Approximate values from a learned model for materials that may not exist (not first-principles results)

With ML-r2SCAN+rVV10, we obtain for NaBiP₂Se₆ (P2₁, no. 4) an estimated minimum direct band gap of 2.00 eV. With ML-r2SCAN+U, we obtain for MnGaO3 (P63cm) an estimated minimum direct band gap of 1.36 eV. With ML-r2SCAN meta-GGA, we obtain for AlZrBO₅ (P2₁/c, no. 14) an estimated minimum direct band gap of 4.60 eV. With ML-r2SCANh, we obtain for Zr₂OsO₆ (C2/c, no. 15) an estimated minimum direct band gap of 1.53 eV. Calculations on Ge₁₄H₁₈N₂O₃S (P1̄, no. 2) with ML-HSE06 hybrid DFT yield an estimated minimum direct band gap of 2.77 eV. Calculations on MnScInSe₃ (P2₁/m, no. 11) with ML-HSE06 hybrid DFT yield an estimated minimum direct band gap of 1.79 eV. Calculations on TlCuCrF₆ (P2₁/c, no. 14) with ML-r2SCAN+U yield an estimated minimum direct band gap of 0.88 eV. Calculations on CsNaPbO₃ (I4̄m2, no. 119) with ML-r2SCAN meta-GGA yield an estimated minimum direct band gap of 1.76 eV. With ML-HSE06 hybrid DFT, we obtain for Ba₄Sr₈CaSn₃Te₁₆ (Cmm2, no. 35) an estimated minimum direct band gap of 1.69 eV. Calculations on In₂WO₆ (Pnnm, no. 58) with ML-HSE06 hybrid DFT yield an estimated minimum direct band gap of 3.96 eV. With ML-r2SCAN+rVV10, we obtain for Rb₂AgScCl₆ (P2₁/c, no. 14) an estimated minimum direct band gap of 3.45 eV. Calculations on Pr₃Ge₂O₇Cl₃ (P2₁, no. 4) with ML-HSE06 hybrid DFT (remark: 4f levels left out) yield an estimated minimum direct band gap of 5.86 eV. Calculations on Sc₃Al₁₂BO₂₄ (P2₁, no. 4) with ML-r2SCAN meta-GGA yield an estimated minimum direct band gap of 5.09 eV. With ML-HSE06+D3, we obtain for ScAlAs₂ (I4̄2d, no. 122) an estimated minimum direct band gap of 2.18 eV. Calculations on SrHg(SO₄)₂ (Pmma, no. 51) with ML-r2SCAN meta-GGA yield an estimated minimum direct band gap of 3.23 eV. With ML-r2SCAN meta-GGA, we obtain for BSnSbO₆ (P312, no. 149) an estimated minimum direct band gap of 2.61 eV. Calculations on KNbSnGeO₇ (C2/m, no. 12) with ML-HSE06 hybrid DFT yield an estimated minimum direct band gap of 4.70 eV. Calculations on Sn₈H₁₆CuO₁₂ (Pnnm, no. 58) with ML-r2SCAN+U+rVV10 yield an estimated minimum direct band gap of 1.73 eV. Calculations on Rb₃Lu₂Cl₉ (P3m1, no. 156) with ML-HSE06 hybrid DFT yield an estimated minimum direct band gap of 6.23 eV. Calculations on SrZn2MoN4 (I-42d) with ML-r2SCAN meta-GGA yield an estimated minimum direct band gap of 2.05 eV. With ML-r2SCAN+rVV10, we obtain for Zn₂TiSiN₄ (Pmn2₁, no. 31) an estimated minimum direct band gap of 3.00 eV. Calculations on C₃H₇Tc₃O₃S (P2₁/c, no. 14) with ML-HSE06 hybrid DFT yield an estimated minimum direct band gap of 2.28 eV. With ML-GW (G₀W₀@r2SCAN), we obtain for Ca₂AlAu₂F₁₃ (P2₁/c, no. 14) an estimated minimum direct band gap of 6.41 eV. Calculations on Au4SnS2F4 (P4/mnc) with ML-HSE06 hybrid DFT yield an estimated minimum direct band gap of 2.18 eV.